Learned estimates of DFT results (not calculations).

orthorhombic Ti5PtAuCN (Immm) by ML-r2SCAN → sunlight absorbed by an opaque piece 45.1 %
rhombohedral CoAuGe2 (R-3m) by ML-r2SCAN → resistivity times mean free path 18.9 ×10⁻¹⁶ Ω m²